amorphous Mg49Al45Si6 oxide / ML-r2SCAN (remark: a learned potential made the glass) / predicted gap with tail states 3.74 eV
a-Si0.85Sc0.15O1.45N0.32 / ML-r2SCAN (remark: a learned potential made the glass) / formation energy -2.62 eV/atom
Er3Ir3In8 [Pccm] / ML-r2SCAN / bulk modulus 98 GPa
interface between a-Ta0.6Sc0.4O2.1 and Si / ML-r2SCAN with hybrid band edges (remark: a learned potential made the glass; this method failed a lab check) / electron barrier 0.91 eV
BaMgIn2 [R-3m] / ML-r2SCAN / plasma frequency 3.11 eV
SrTiO3 (100) deposited on monoclinic HfZrO4 (10-2) [ferroelectric hafnia (210)], coincidence cell 2 / ML-r2SCAN+rVV10 (remark: this method failed a lab check) / work of separation 1.83 J/m²
Tm9Sc4Ga5CN4 [P31m] / ML-r2SCAN (remark: 4f levels left out) / predicted band gap 0.00 eV
BaTi0.25Zr0.75O3/BaSnO3 heterojunction, pseudomorphic on PbSnO3(001) / an ML model of a dielectric-dependent hybrid + spin-orbit coupling (remark: this method failed a lab check) / electron barrier from the first layer into the second -1.36 eV
Na3SbS4 [P-421c] / ML-r2SCAN and PBEsol+U / electronic permittivity 4.68
CrMn6Ge6(20-21) slab [P6/mmm] / ML-r2SCAN / surface energy 1.35 J/m2
In0.1875Al0.8125Sb/In0.3125Al0.6875As0.25Sb0.75 on GaSb(001) / ML-HSE06 + spin-orbit coupling (remark: this method failed a lab check) / hole barrier from the first layer into the second 0.10 eV
AgIn3P2S2(112) slab [P-4m2] / ML-r2SCAN+rVV10 / ionization energy 5.60 eV
Br impurity in Ni at T = 750 K / ML-r2SCAN / free energy of segregation to grain boundaries -1.24 eV
CdS [P63mc], Ti on Cd's site / ML-r2SCAN+rVV10 with HSE06 band edges (remark: further charges may be stable) / transition level above valence band (+1/0) 2.00 eV
Cs4Na2ZnSb [P-6m2] / ML-HSE06 / predicted band gap 0.00 eV
MgZn2CdNi2F12 [P-1] / ML-HSE06 / predicted band gap 5.61 eV